Surrogate-model predictions

With ML-predicted HSE06, we obtain for the nearest-neighbour configuration of the Na interstitial and one As atom in place of a host Si atom in 4H-SiC a pair binding energy (As_Si(+1) + Na_i(+1) + 2 e⁻ → As_Si–Na_i(0)) of 0.35 eV.
Calculations on the first-neighbour pair formed by a single Be atom replacing Ga and the La-on-Ga substitution in wurtzite GaN with estimated HSE06 yield a binding energy (positive if they attract) (Be_Ga(0) + La_Ga(+1) → Be_Ga–La_Ga(+1)) of 1.04 eV.
Calculations on a nearest-neighbor pair of Be substituting for Hf and an Al_Hf substitution in m-HfO2 with ML-estimated HSE06 yield an energy gain upon Al_Hf(0) + Be_Hf(0) → Al_Hf–Be_Hf(0) of 1.5 eV.
Calculations on the As_Zr-V_Zr complex in HfZrO4 (Pc) (an ordered alloy) with ML-predicted HSE06 yield a binding energy evaluated at the host's own trapped hole's level of 0.63 eV.
Calculations on one La atom in place of a host Si atom in the first coordination shell of Hf at a site normally held by Si in β-Si3N4 with ML-HSE06 yield a binding energy associated with Hf_Si(0) + La_Si(+1) → Hf_Si–La_Si(+1) of 0.51 eV.
Calculations on the Sn_Al substitutional defect with the C_i defect as its nearest neighbour in wurtzite AlN with estimated HSE06 yield a binding energy of the pair in charge state -3 of 0.3 eV.
With ML-HSE06, we obtain for the nearest-neighbour pair of Be substituting for Si and substitutional Pt on the Si site in diamond cubic Si (Fd-3m) a binding energy (attraction positive) for Be_Si(-2) + Pt_Si(0) → Be_Si–Pt_Si(-2) of 0.56 eV.
Calculations on the N_O-N_i pair in beta-Ga2O3 (C2/m) with surrogate HSE06 yield a binding energy with the Fermi level at the host's own trapped hole's level of -1.24 eV.
With ML-predicted HSE06, we obtain for N on O's site next to Te on O's site in monoclinic ZrO2 a binding energy of the +5 complex of 1.23 eV.
Calculations on a single O atom replacing P and a vacancy left by a missing P atom side by side in zinc-blende InP with ML-HSE06 yield a reaction energy gain for O_P(+1) + v_P(-1) → O_P–v_P(0) of 0.83 eV.
With surrogate HSE06, we obtain for a nearest-neighbor pair of Li substituting for Al and substitutional Li on the Al sublattice in α-Al2O3 an energy lowering upon pairing, Li_Al(-1) + Li_Al(-1) → Li_Al–Li_Al(-2) of 0.5 eV.
Calculations on a substitutional Zn impurity next to a vanadium interstitial defect in Ge (germanium) with ML-predicted HSE06 yield an association energy for Zn_Ge^2- + vanadium_i^2+ + h⁺ -> (Zn_Ge-vanadium_i)^+ (positive = bound) of 1.49 eV.
With surrogate HSE06, we obtain for Be on Ge's site next to Mn on Ge's site in rutile GeO2 a pair binding energy for a Fermi level at the valence band's top of 0.41 eV.
Calculations on a vacancy on the boron site next to interstitial fluorine in BN (F-43m) with surrogate HSE06 yield a binding energy of the complex formed via v_B(-2) + F_i(-1) → v_B–F_i(-3) of 0.91 eV.
With ML-predicted HSE06, we obtain for a single In atom replacing Sn immediately neighbouring Ag substituting for Sn in rutile SnO2 (P42/mnm) a binding energy of the -3 complex of -0.5 eV.
With ML-HSE06, we obtain for F on As's site next to Sr on Ga's site in zinc-blende GaAs (F-43m) a binding energy (positive if they attract) (F_As(+2) + Sr_Ga(-1) → F_As–Sr_Ga(+1)) of 2.01 eV.
Calculations on B replacing a Si atom next to In at a Ge site in SiGe, ordered as zinc blende (the real alloy is random) with ML-HSE06 yield a E_B (neutral) of -0.28 eV.
Calculations on Na on Zn's site next to P on O's site in B4 ZnO with ML-estimated HSE06 yield a defect-pair binding energy for Na_Zn(-1) + P_O(-1) → Na_Zn–P_O(-2) of -0.94 eV.
With ML-estimated HSE06, we obtain for Ga on N's site next to Ga on Si's site in sinoite (Si2N2O) a Fermi-level-dependent binding energy at the conduction band's bottom of -1.23 eV.